Machine-learning estimates for materials that may not exist (not calculations).

ML-r²SCAN run on cubic Mn4CoCuS8 (space group F-43m) finished: interband ε2 (2 eV) = 8.8
ML-r²SCAN run on tetragonal In4Ru4Ba (space group P4_2/nmc) finished: interband ε2 (2 eV) = 18.8
ML-r²SCAN run on monoclinic Al2Au2Co5 (space group C2/m) finished: interband ε2 (2 eV) = 18.1
ML-r2SCAN+rVV10 run on tetragonal Ti4Hf6EuCaN13 (space group P4/m) finished: interband ε2 (2 eV) = 2.74
ML-r²SCAN run on SrPt2Al5 (space group Immm) finished: interband ε2 (2 eV) = 17.1
ML-r2SCAN+U run on triclinic OsCuZnCaO6 (space group P1) finished: interband ε2 (2 eV) = 3.54
ML-r²SCAN run on orthorhombic Sn2WAl (space group Immm) finished: interband ε2 (2 eV) = 18.3
ML-r²SCAN run on orthorhombic Mo4Ta11B20 (space group Immm) finished: interband ε2 (2 eV) = 20.9
ML-r²SCAN run on Rh8Al2As (space group C2/m) finished: interband ε2 (2 eV) = 30.0
ML-r²SCAN run on tetragonal Ca2SrGe9 (space group P4/mmm) finished: interband ε2 (2 eV) = 21.5
ML-r²SCAN run on hexagonal Zn6Au4Ca (space group P-6m2) finished: interband ε2 (2 eV) = 13.6
ML-r²SCAN run on tetragonal GaNi2Ti2 (space group P4_2/mnm) finished: interband ε2 (2 eV) = 28.1
ML-r²SCAN run on orthorhombic GaAg3Ca4 (space group Pmm2) finished: interband ε2 (2 eV) = 8.9
ML-r²SCAN run on orthorhombic Sn2Pd3P (space group Cmc2_1) finished: interband ε2 (2 eV) = 22.3
ML-r²SCAN run on rhombohedral Co6Ta7 (space group R-3m) finished: interband ε2 (2 eV) = 29.4
ML-r²SCAN run on monoclinic Ga2TaBaGe8P (space group Pc) finished: interband ε2 (2 eV) = 21.3
ML-r²SCAN run on La3Ru3Ir (space group Cmcm) finished: interband ε2 (2 eV) = 28.2
ML-r²SCAN run on monoclinic Zn2Cu3Ti4 (space group C2/m) finished: interband ε2 (2 eV) = 19.9
ML-r²SCAN run on Ce6Th9As5N10 (space group P-31m) finished: interband ε2 (2 eV) = 5.73
ML-r²SCAN run on orthorhombic AlInTi2 (space group Amm2) finished: interband ε2 (2 eV) = 17.2
ML-r²SCAN run on triclinic Pt10Ag5HoPr2 (space group P1) finished: interband ε2 (2 eV) = 21.8
ML-r²SCAN run on hexagonal Zn6Sr2Si3 (space group P-62m) finished: interband ε2 (2 eV) = 18.5
ML-r²SCAN run on tetragonal Zn2NiAg (space group I4/mmm) finished: interband ε2 (2 eV) = 11.6
ML-r²SCAN run on trigonal Mn2Al28Ge4Ru (space group P-3m1) finished: interband ε2 (2 eV) = 39.1
ML-r²SCAN run on tetragonal CuScN2 (space group P4/mmm) finished: interband ε2 (2 eV) = 8.0
ML-r²SCAN run on Sc4HgSe3 (space group I4/mmm) finished: interband ε2 (2 eV) = 11.7
ML-r²SCAN run on Ta5Zn8Ni3IrRh4 (space group I-4m2) finished: interband ε2 (2 eV) = 25.7
ML-r²SCAN run on hexagonal Al2TiB6 (space group P6/mmm) finished: interband ε2 (2 eV) = 14.6
ML-r²SCAN run on orthorhombic In3Ni4Y2 (space group Cmce) finished: interband ε2 (2 eV) = 15.5
ML-r²SCAN run on cubic OTcRhSn (space group F-43m) finished: interband ε2 (2 eV) = 18.4
ML-r2SCAN+rVV10 run on monoclinic LaBa3Te4 (space group C2/m) finished: interband ε2 (2 eV) = 0.472
ML-r²SCAN run on tetragonal Pd12P2H5 (space group P4mm) finished: interband ε2 (2 eV) = 15.0